Calculated results with some random noise added

| crystal | space group | system | method | binding energy for Nb_Hf(0) + Si_Hf(0) → Nb_Hf–Si_Hf(0) [eV] |
|---|---|---|---|---|
| monoclinic HfO2 | P21/c | Si occupying one Hf site and Nb substituting for Hf side by side | approximate HSE06 | 0.68 |